Estimates, from a fitted model

Each compound, then its ML-estimated formation enthalpy [eV/atom]
Cl3Ho3N2O9Pd -2.01
CaLa2O4 -3.57
As2CdO8Zn2 -1.63
Li5Si4 -0.22
Co0.9Ni0.1As2.92 -0.24
AlSiMo -0.44
Br7Mg2Rb3 -1.98
Rb2Te3O10 -1.37
HS -0.12
CrPdSi -0.44
Hf2Sb -0.65
ClEu3O4 -3.31
KS2 -0.80
Sm0.96Te0.8Se0.2 -1.80
Li2SiS3 -1.25
Fe2O12Te3 -1.29
HP2 0.02
O3Sr -1.64
Ni3Ge2 -0.32
IrC 0.21
Fe13Sc57 -0.13
F6K2NaNd -3.57
Ir3AuSe2 0.01
Te2Y -1.34